Estimates from a network trained on simulations for possibly hypothetical materials (not first-principles results)

Compound, Symmetry, System, Method, Remark, Result
CuS2–AlN(000-1) interface, -, -, ML-r²SCAN with HSE06 band edges, this method failed a lab check, electron Schottky barrier 3.49 eV
C3 N6 Y2, C2/m, N self-interstitial, ML-DFT-HSE06, further charges may be stable, charge-state transition level (−/0) referenced to the VBM 2.01 eV
melt-quenched amorphous FeZrB (atomic ratio Fe:Zr:B = 55:25:20), -, -, ML-DFT-r2SCAN, a learned potential made the glass, density 7.00 g/cc
glassy Al14.2Si13.1B10.1O62.6, -, -, ML-DFT-r2SCAN, a learned potential made the glass, total dielectric constant (electronic + ionic) 4.92